# Values estimated by a neural network for possibly hypothetical materials

[ML-r²SCAN+rVV10 with HSE06 band edges] NbP (001) [I41md]/FeSe2 (010) [Pnnm] interface (remark: this method failed a lab check): n-type SBH = 1.3 eV
[ML-r²SCAN+rVV10 with HSE06 band edges] FeNi3 (100) [Pm-3m]/HgI2 (001) [P42/nmc] interface (remark: this method failed a lab check): n-type SBH = 0.2 eV
[ML-r²SCAN+rVV10 with HSE06 band edges] Ag (110) [Fm-3m]/CaMg2Bi2 (0001) [P-3m1] interface (remark: this method failed a lab check): n-type SBH = 0.7 eV
[ML-r²SCAN+rVV10 with HSE06 band edges] Fm-3m Co(111) on P2/c MgWO4(11-1) (remark: this method failed a lab check): n-type SBH = 0.8 eV
[ML-r²SCAN+rVV10 with HSE06 band edges] WSi2 (001) [I4/mmm]/MoS2 (0001) [P63/mmc] interface (remark: this method failed a lab check): n-type SBH = 0.6 eV
[ML-r²SCAN+rVV10 with HSE06 band edges] VH2 (111) [Fm-3m]/TeO2 (100) [P41212] interface (remark: this method failed a lab check): n-type SBH = 1.7 eV
[ML-r²SCAN+rVV10 with HSE06 band edges] Cmcm BaPd(010) on Pmn21 Ag3PS4(100) (remark: this method failed a lab check): n-type SBH = 0.5 eV
[ML-r²SCAN+rVV10 with HSE06 band edges] P6/mmm TaB2(10-11) on Fdd2 Au2O3(110) (remark: this method failed a lab check): n-type SBH = 1.3 eV
[ML-r²SCAN+rVV10 with HSE06 band edges] TiRe (110) [Pm-3m]/Bi4Ge3O12 (110) [I-43d] interface (remark: this method failed a lab check): n-type SBH = 1.7 eV
[ML-r²SCAN+rVV10 with HSE06 band edges] YGe3 (010) [Cmcm]/SrO (100) [Fm-3m] interface (remark: this method failed a lab check): n-type SBH = 0.7 eV
[ML-r²SCAN+rVV10 with HSE06 band edges] SrTl (100) [Pm-3m]/Mg3P2 (110) [Ia-3] interface (remark: this method failed a lab check): n-type SBH = 0.4 eV
[ML-r²SCAN+rVV10 with HSE06 band edges] Fm-3m LaSe(100) on I-42m Cu2ZnGeS4(110) (remark: this method failed a lab check): n-type SBH = 0.5 eV
[ML-r²SCAN+rVV10 with HSE06 band edges] Co2MnSi (110) [Fm-3m]/ScVO4 (101) [I41/amd] interface (remark: this method failed a lab check): n-type SBH = 0.6 eV
[ML-r²SCAN+rVV10 with HSE06 band edges] HfMo2 (100) [Fd-3m]/CaHBr (001) [P4/nmm] interface (remark: this method failed a lab check): n-type SBH = 0.8 eV
[ML-r²SCAN+rVV10 with HSE06 band edges] Pm-3m ThRh3(110) on R-3m NaHF2(01-12) (remark: this method failed a lab check): n-type SBH = 2.0 eV
[ML-r²SCAN+rVV10 with HSE06 band edges] RuO2 (100) [P42/mnm]/ZnSb (100) [Pbca] interface (remark: this method failed a lab check): n-type SBH = 0.6 eV
[ML-r²SCAN+rVV10 with HSE06 band edges] Fm-3m Cu(111) on P41212 TeO2(101) (remark: this method failed a lab check): n-type SBH = 1.5 eV
[ML-r²SCAN+rVV10 with HSE06 band edges] WN (0001) [P-6m2]/InGaSb2 (112) [P-4m2] [zincblende (110)] interface (remark: this method failed a lab check): n-type SBH = -0.2 eV
[ML-r²SCAN+rVV10 with HSE06 band edges] W (110) [Im-3m]/MoSe2 (0001) [P63/mmc] interface (remark: this method failed a lab check): n-type SBH = 0.6 eV
[ML-r²SCAN+rVV10 with HSE06 band edges] I4/mmm TaNi2(001) on P63/mmc BaNiO3(11-20) (remark: this method failed a lab check): n-type SBH = 0.5 eV
[ML-r²SCAN+rVV10 with HSE06 band edges] Al (100) [Fm-3m]/CaZnF4 (001) [I41/a] interface (remark: this method failed a lab check): n-type SBH = 1.2 eV
[ML-r²SCAN+rVV10 with HSE06 band edges] NbN (10-10) [P-6m2]/CoAl2O4 (100) [Fd-3m] interface, coincidence cell 2 (remark: this method failed a lab check): n-type SBH = 2.7 eV
[ML-r²SCAN+rVV10 with HSE06 band edges] NbRh3 (110) [Pm-3m]/Ca3Ti2O7 (100) [Cmc21] interface (remark: this method failed a lab check): n-type SBH = 0.4 eV
[ML-r²SCAN+rVV10 with HSE06 band edges] P6/mmm ThIr5(10-10) on I-42d ZnSnP2(110) (remark: this method failed a lab check): n-type SBH = 0.8 eV
[ML-r²SCAN+rVV10 with HSE06 band edges] Ir (111) [Fm-3m]/Zn2SnO4 (010) [Imma] [spinel (110)] interface (remark: this method failed a lab check): n-type SBH = 0.6 eV
[ML-r²SCAN+rVV10 with HSE06 band edges] Cmcm HfSi2(010) on P21/c Ba3P14(011) (remark: this method failed a lab check): n-type SBH = 0.9 eV
[ML-r²SCAN+rVV10 with HSE06 band edges] Ta5N6 (10-10) [P63/mcm]/CdCl2 (0001) [R-3m] interface (remark: this method failed a lab check): n-type SBH = 0.3 eV
[ML-r²SCAN+rVV10 with HSE06 band edges] Nb3Te (111) [Pm-3n]/In2O3 (110) [Ia-3] interface (remark: this method failed a lab check): n-type SBH = -0.5 eV
[ML-r²SCAN+rVV10 with HSE06 band edges] Pt2Si (112) [I4/mmm]/BeTe (110) [F-43m] interface (remark: this method failed a lab check): n-type SBH = 1.5 eV
[ML-r²SCAN+rVV10 with HSE06 band edges] I4/mcm Ir3Si(101) on Fm-3m SrSe(100), fit 2 (remark: this method failed a lab check): n-type SBH = 1.1 eV
[ML-r²SCAN+rVV10 with HSE06 band edges] YPt2 (110) [Fd-3m]/La3TaO7 (001) [Cmcm] interface (remark: this method failed a lab check): n-type SBH = 1.3 eV
[ML-r²SCAN+rVV10 with HSE06 band edges] NiSi2 (110) [Fm-3m]/SnWO4 (010) [Pnna] interface (remark: this method failed a lab check): n-type SBH = 0.5 eV